Estimated by a model fitted to DFT

| Compound | Method | Remark | Work of separation W$_{sep}$ [J/m²] |
|---|---|---|---|
| TiB(001)/Cu$_2$O(111) stack | ML-estimated r2SCAN+rVV10 | this method failed a lab check: work of separation | 3.57 |
| CaCN$_2$(01$\bar{1}$2)/CaGe$_2$O$_5$(10$\bar{1}$) stack | ML-estimated r2SCAN+rVV10 | - | 0.92 |
| GaAs(111)A/AlAs(111)A stack | ML-estimated r2SCAN+rVV10 | - | 1.68 |
| C2/m CuAl(10-1) on P4/mmm NbIr(110) | ML-estimated r2SCAN+rVV10 | - | 4.22 |
| PtCoO$_2$(01$\bar{1}$2)/AgInS$_2$(101) stack | ML-estimated r2SCAN+rVV10 | this method failed a lab check: work of separation | 1.32 |
| VTc(111)/Si(110) stack | ML-estimated r2SCAN+rVV10 | this method failed a lab check: work of separation | 4.66 |
| TiAlN$_2$(110) [rock salt (100)]/Ni$_3$Se$_2$(01$\bar{1}$2) stack | ML-estimated r2SCAN+rVV10 | - | 0.85 |
| Sr(001) on MgO(001) (rock salt structure) | ML-estimated r2SCAN+rVV10 | this method failed a lab check: a work of adhesion's change between two substrates | 0.24 |